Estimates for ideal, clean interfaces

Q: What does surrogate r2SCAN+rVV10 give for the Pb(001)/molybdenum disilicide-type MoSi$_2$(110) interface (remark: this method has passed no lab check, and failed one on pairs that react)?
A: The work of separation is 1.4 J m-2.

Task: estimate the surrogate r2SCAN+rVV10 result for a Fd$\bar{3}$m PrPt$_2$(100)/Fm$\bar{3}$m ZrC(100) junction.
Answer: work of separation 2.47 J m-2

Q: What does surrogate r2SCAN+rVV10 give for a P6/mmm YSi$_2$(11$\bar{2}$0)/P4$_2$/mmc PtS(100) junction (remark: this method failed a lab check: work of separation)?
A: The work of separation is 2.2 J m-2.

Q: What does surrogate r2SCAN+rVV10 give for a Pm$\bar{3}$m Ti$_3$AlC(111)/Fm$\bar{3}$m Pd(111) junction?
A: The work of separation is 5.37 J m-2.

Q: What does surrogate r2SCAN+rVV10 give for I4/mcm Zr2Ni(110) on P-3m1 La2O3(0001) (remark: this method failed a lab check: work of separation)?
A: The work of separation is 1.88 J m-2.

Task: estimate the surrogate r2SCAN+rVV10 result for a P6$_3$/mmc NiAs(10$\bar{1}$1)/Imma BaAg$_2$(121) junction.
Answer: work of separation 1.6 J m-2

Q: What does surrogate r2SCAN+rVV10 give for a P$\bar{6}$m2 NbN(10$\bar{1}$0)/R$\bar{3}$m NaN$_3$(11$\bar{2}$0) junction (remark: this method failed a lab check: work of separation)?
A: The work of separation is 0.49 J m-2.

Q: What does surrogate r2SCAN+rVV10 give for a Fm$\bar{3}$m TaC(100)/P4/mmm NbRu(101) junction?
A: The work of separation is 3.63 J m-2.

Q: What does surrogate r2SCAN+rVV10 give for a P6$_3$/mmc Hf$_2$S(0001)/P4$_2$/mnm Ti$_2$N(111) junction?
A: The work of separation is 3.88 J m-2.

Q: What does surrogate r2SCAN+rVV10 give for a P4/nmm CuMnAs(001)/P$\bar{3}$m1 PtSe$_2$(0001) junction?
A: The work of separation is 1.4 J m-2.

Task: estimate the surrogate r2SCAN+rVV10 result for Pm-3m VRh3(100) on Fm-3m Co2FeSi(110).
Answer: work of separation 5.04 J m-2

Q: What does surrogate r2SCAN+rVV10 give for a Pm$\bar{3}$m RuAl(110)/Pm$\bar{3}$m YbPd(110) junction?
A: The work of separation is 2.92 J m-2.